Estimated by a model fitted to DFT

Calculations on cubic ThN(100) on a hexagonal YCu₅(0001) substrate with surrogate r2SCAN+rVV10 yield a work of separation per unit area of 2.26 J/m^2.
With surrogate r2SCAN+rVV10, we obtain for hexagonal CoSn(202̄1) on an orthorhombic Sr₂PdO₃(001) substrate (remark: this method failed a lab check: work of separation) a work of separation per unit area of 0.8 J/m^2.
Calculations on tetragonal InBi(001) on a cubic ScPt₃(100) substrate with surrogate r2SCAN+rVV10 yield a work of separation per unit area of 2.63 J/m^2.
Calculations on cubic NbO(100) on a hexagonal V₂AlC(0001) substrate with surrogate r2SCAN+rVV10 yield a work of separation per unit area of 4.36 J/m^2.
With surrogate r2SCAN+rVV10, we obtain for P6/mmm VB2(10-12) on P63/mmc Ti(0001) a work of separation per unit area of 5.48 J/m^2.
With surrogate r2SCAN+rVV10, we obtain for tetragonal TaO₂(110) on a cubic ZnTe(110) substrate (remark: this method failed a lab check: work of separation) a work of separation per unit area of 0.55 J/m^2.
With surrogate r2SCAN+rVV10, we obtain for cubic Ir(110) on a trigonal Si₃N₄(101̄0) substrate (remark: this method failed a lab check: work of separation) a work of separation per unit area of 2.9 J/m^2.
With surrogate r2SCAN+rVV10, we obtain for tetragonal Fe₂B(001) on a cubic Nb₃Sn(100) substrate a work of separation per unit area of 4.48 J/m^2.
Calculations on tetragonal TaO₂(100) on an orthorhombic Cr₃C(010) substrate with surrogate r2SCAN+rVV10 yield a work of separation per unit area of 3.03 J/m^2.
With surrogate r2SCAN+rVV10, we obtain for monoclinic ZrS₃(001) on a cubic InP(110) substrate a work of separation per unit area of 0.24 J/m^2.
With surrogate r2SCAN+rVV10, we obtain for rhombohedral Mo₃Te₄(011̄2) on an orthorhombic Ti₉Se₂(010) substrate a work of separation per unit area of 1.17 J/m^2.
Calculations on cubic Co(111) on a monoclinic PbTi₃O₇(100) substrate with surrogate r2SCAN+rVV10 (remark: this method failed a lab check: work of separation) yield a work of separation per unit area of 0.83 J/m^2.